Output of a DFT surrogate for real and hypothetical materials (not first-principles results):

With ML-DFT (r2SCAN), we obtain for the orthorhombic O37Y36 (011) surface [Amm2] a surface energy of 1.2 J/m².

With ML-DFT (r2SCAN), we obtain for the (10-2) surface of K3As2Te4 [P21/c] a surface energy of 0.2 J/m².

With ML-DFT (r2SCAN), we obtain for orthorhombic Al6ScY [Cmmm] an energy of formation of -0.4 eV per atom.

Calculations on Zn and Au on each other's sites in NiAu2Zn3 [P4/mmm] (charge: 0) with ML-DFT (r2SCAN) yield an energy to exchange two nearby atoms of 0.2 eV.